Output of a DFT surrogate for known or invented materials (not calculations):

crystal, space group, case, functional, remark, result
monoclinic BeInB2SiN5, P21, (301) facet, ML-r²SCAN, -, surface energy 1.62 J/m2
triclinic ZnBiF6, P-1, -, ML-r2SCAN+U, without LO-TO splitting, top optical phonon 500 cm-1
"amorphous La2O3–ZrO2 (61.3 mol% La2O3, 38.7 mol% ZrO2)", -, -, ML-r2SCAN+rVV10, a learned potential made the glass, formation energy -3.70 eV/atom
"amorphous Zr94O6 (at.%, mass density 2.232 g cm⁻³)", -, -, ML-r2SCAN+rVV10, a learned potential made the glass, formation energy -0.18 eV/atom
Nb(110) on KBr(110) (rock salt structure), -, -, ML-r2SCAN+rVV10 with HSE06 band edges, -, electron barrier 1.28 eV
monoclinic Ca2MgMoO6, P21/c, evaluated at temperature T = 300 K, ML-r²SCAN, -, isotopically pure lattice thermal conductivity 4.7 W/(m K)
Rb2Ga2O5, P1, -, ML-G0W0 with spin-orbit coupling, -, estimated band gap 5.93 eV
PbTiO3–K0.5Na0.5Ta0.75Nb0.25O3 heterointerface grown on SrTiO3(001), -, -, an ML model of a dielectric-dependent hybrid + SOC, this method failed a lab check, hole barrier from the first layer into the second 1.31 eV